{"compound": "cubic NiAl (110)/orthorhombic CaB2O4 (001) contact, fit 2", "method": "ML-r²SCAN+rVV10 with HSE06 band edges", "remark": "this method failed a lab check", "electron barrier height [eV]": 3.09}
{"compound": "cubic TiN (100)/cubic ScNiBi (100) contact", "method": "ML-r²SCAN+rVV10 with HSE06 band edges", "remark": "this method failed a lab check", "electron barrier height [eV]": 0.19}